# Values estimated by a neural network for possibly hypothetical materials (not calculations)

ML-r2SCAN with hybrid band edges gives amorphous Ca0.7Ga0.3O0.99N0.11 on Si3Ge (remark: a learned potential made the glass; this method failed a lab check) a conduction band offset Ec(Ca₀.₇Ga₀.₃O₀.₉₉N₀.₁₁) − Ec(Si₃Ge) of 0.99 eV.

ML-r2SCAN with hybrid band edges predicts that SiₓGe₁₋ₓO₂ (x = 0.7) on a 4H-SiC substrate (remark: a learned potential made the glass; this method failed a lab check) has a conduction band offset Ec(Si₀.₇Ge₀.₃O₂) − Ec(4H-SiC) of 1.92 eV.